Surrogate-model predictions

Compound & Theory & Remark & Result \\
\hline
niobium arsenide (103) on top of silicon disulfide (010) & estimated r²SCAN+rVV10 & this method failed a lab check: work of separation & work per unit area to separate the interface into two free surfaces 0.3 J m⁻² \\
tantalum carbide (100) on top of aluminum antimonide (100) & estimated r²SCAN+rVV10 & this method failed a lab check: work of separation & work per unit area to separate the interface into two free surfaces 1.4 J m⁻² \\
palladium(001)–nickel disilicide (111) interface & estimated r²SCAN+rVV10 & this method has passed no lab check, and failed one on pairs that react & reversible work per unit area to separate the interface into two free surfaces 4.2 J m⁻² \\
Fm-3m Yb(110) on P63/mcm Ti5Si3(10-11) & estimated r²SCAN+rVV10 & - & work per unit area to separate the interface into two free surfaces 2.1 J m⁻² \\
tungsten disilicide (110) on top of hexagonal cobalt(10-10) & estimated r²SCAN+rVV10 & - & work per unit area to separate the interface into two free surfaces 4.5 J m⁻² \\
zirconium trisulfide (001) on top of aluminum niobate (001) & estimated r²SCAN+rVV10 & - & work per unit area to separate the interface into two free surfaces 0.2 J m⁻² \\
Cu$_3$Al(021) on top of neodymium monoselenide (100) & estimated r²SCAN+rVV10 & - & work per unit area to separate the interface into two free surfaces 1.8 J m⁻² \\
silver(110) on top of KErS$_2$(0001) & estimated r²SCAN+rVV10 & this method failed a lab check: work of separation & work per unit area to separate the interface into two free surfaces 0.3 J m⁻² \\
Pt$_2$B(0001) on top of Ti$_6$O(0001) & estimated r²SCAN+rVV10 & - & work per unit area to separate the interface into two free surfaces 5.9 J m⁻² \\
tungsten disilicide (101) on top of niobium(111) & estimated r²SCAN+rVV10 & - & work per unit area to separate the interface into two free surfaces 4.8 J m⁻² \\
Hf$_3$Ge$_2$(100) on top of zinc carbonate (10-14) & estimated r²SCAN+rVV10 & this method failed a lab check: work of separation & work per unit area to separate the interface into two free surfaces 1.5 J m⁻² \\
titanium monoselenide (10-10) on top of calcium peroxide (001) & estimated r²SCAN+rVV10 & this method failed a lab check: work of separation & work per unit area to separate the interface into two free surfaces 0.4 J m⁻² \\